These calculated values have been blurred a little, so none is exact

With approximate HSE, we obtain for the La_Al-C_O complex in α-alumina [R-3c, #167] (remark: C_O–La_Al(+6) may not be converged; C_O–La_Al(+4) may not be converged; the host may rearrange around C_O–La_Al(+4); the host may rearrange around C_O–La_Al(+6)) a (+6/+4) defect level above the top of the valence band of 1.97 eV. Calculations on a defect pair of a vanadium dopant on a Si site and a Be dopant on a Si site in 4H-silicon carbide [P63mc, #186] with approximate HSE yield a pairing energy (positive means attraction) for Fermi energy at mid-gap of 0.72 eV.